Estimated by a model fitted to DFT

When Pm-3m CsAu(110) on F-43m CuI(110) is calculated with ML-predicted r2SCAN+rVV10, the W_sep is 0.4 J/m^2.
We ran ML-predicted r2SCAN+rVV10 on Ta2B(001) [I4/mcm]/TiN(100) [Fm-3m] and found that its W_sep is 3.9 J/m^2.
We ran ML-predicted r2SCAN+rVV10 on Fm-3m ScSe(100) on P63mc ZnO(11-20) (remark: this method failed a lab check: work of separation) and found that its W_sep is 1.9 J/m^2.
We ran ML-predicted r2SCAN+rVV10 on ScGe2(010) [Cmcm]/PrPt2(110) [Fd-3m] and found that its W_sep is 3.2 J/m^2.